* monoclinic C4 Ca4 Fe2 Sr1 [P2]: ML-DFT (r2SCAN) B/G 2.1
* rhombohedral Ce7 Cs2 Ge7 O27 Pu3 [R3̄m]: ML-r²SCAN+U phonon free energy Fph(298 K) 17 meV atom⁻¹
* Mg6CuGa [I4/mmm]: ML-DFT (r2SCAN) imaginary part of the interband dielectric function at 0.75 eV 74
* monoclinic Au4 Ga7 Sc2 Y1 [C2]: ML-DFT (r2SCAN) ρλ 25 ×10⁻¹⁶ Ω m²
* NaRbF3 [P-1]: ML-r²SCAN+SOC spin splitting ΔCB 0 meV
* tetragonal B1 Ca1 Rh1 [P4/nmm]: ML-r²SCAN+rVV10 Poisson ratio (ν) 0.21
* Fe3PbGe [R-3m], (0001) surface: ML-DFT (r2SCAN) directionally averaged tensile surface stress 1.7 N/m
* orthorhombic As1 Cl1 O4 Sn2 [Ama2]: ML-r²SCAN+SOC spin-orbit-induced spin splitting in the valence band 0.1 meV